Q: What does ML-r2SCAN+rVV10 give for Ag(001) on NaF(001) (rock salt structure) (remark: this method failed a lab check)?
A: The work of separation is 0.36 J/m².

Task: estimate the ML-r2SCAN+rVV10 result for monolayer GeSe on Pt(111).
Answer: unrelaxed work of separation 2.17 J/m²

Task: estimate the ML model of a learned potential result for amorphous Si94Sr6 oxynitride with 10% N.
Answer: density 2.45 g/cm³

Q: What does ML-PBEsol give for ordered Hf$_{0.25}$Ti$_{0.75}$ (Pmmn, no. 59)?
A: The resistivity at 300 K is 51 μΩ cm.

Task: estimate the ML-r²SCAN result for a NiPtSi(100) slab (Pnma, no. 62).
Answer: work function 4.81 eV

Q: What does ML-r²SCAN give for ordered Cu$_2$SiSe$_{0.5}$S$_{2.5}$ (Cm, no. 8)?
A: The estimated band gap is 1.46 eV.

Task: estimate the ML-r²SCAN result for a neutral Al vacancy in MgAg$_4$Al$_6$ (P$\bar{6}$m2, no. 187) (Al-rich).
Answer: defect formation energy 0.33 eV

Task: estimate the ML-r²SCAN result for BaSr(SO4)2 (P-3m1).
Answer: hole mass 3.6 m_e

Q: What does ML-r²SCAN give for a Ba$_3$Ga$_2$C$_{12}$(20$\bar{2}$1) slab (P$\bar{6}$m2, no. 187)?
A: The surface energy is 0.79 J/m².

Task: estimate the ML-PBEsol result for Nb$_3$Pt$_7$Sb$_2$ (Immm, no. 71).
Answer: bulk modulus 147 GPa

Task: estimate the ML-r²SCAN result for LaMg$_3$Ga$_2$ (C2/m, no. 12).
Answer: plasma frequency 3.01 eV

Q: What does ML-r2SCAN+rVV10 give for amorphous Ga16Ge22Se37Te25 (remark: a learned potential made the glass)?
A: The density is 4.92 g/cm³.

Task: estimate the ML-r2SCAN+rVV10 result for the palladium silicide (11$\bar{2}$1)–palladium(111) interface (remark: this method failed a lab check).
Answer: work of separation 3.64 J/m²

Task: estimate the ML-r²SCAN result for Nb$_3$Ru deposited on a-HfSiO$_4$ (remark: a learned potential made the glass).
Answer: unrelaxed work of separation 2.01 J/m²

Q: What does ML-r²SCAN give for Cs$_3$ScF$_6$ (P2$_1$/c, no. 14)?
A: The energy of formation is -3.56 eV per atom.

Q: What does ML-r2SCAN+rVV10 give for cubic aluminum arsenide (110) on rhombohedral Ca$_2$PI(10$\bar{1}$1) (remark: this method failed a lab check)?
A: The work of separation is 0.47 J/m².

Task: estimate the ML-r²SCAN result for a Ta$_8$C$_2$N$_3$(010) slab (C2/m, no. 12).
Answer: work function 3.74 eV

Task: estimate the ML-HSE06 result for AlSnAuO$_6$ (P4$_2$nm, no. 102).
Answer: electronic permittivity 5.61

Q: What does ML-r2SCAN+rVV10 give for hexagonal Pt$_2$Ge(10$\bar{1}$0) on silica(110) (I$\bar{4}$2d) (remark: this method failed a lab check)?
A: The work of separation is 1.57 J/m².

Q: What does ML-r²SCAN give for NbCrN on SiGe(110)?
A: The interface energy is 0.62 J/m².

Task: estimate the ML-HSE06 result for ordered Cs$_{0.75}$Li$_{0.25}$F (R$\bar{3}$c, no. 167).
Answer: electronic permittivity 2.20

Q: What does ML-r²SCAN give for GdPd$_3$ (P3m1, no. 156)?
A: The estimated band gap is 0.00 eV.

Task: estimate the ML-r2SCAN+rVV10 result for Rb$_2$CaZnF$_6$ (Fm$\bar{3}$m, no. 225).
Answer: estimated band gap 6.43 eV

Task: estimate the ML-r2SCAN+rVV10 result for Mg and Zn on each other's sites in MgZnTe2 (P-4m2) (charge: 0).
Answer: energy to exchange two nearby atoms -0.08 eV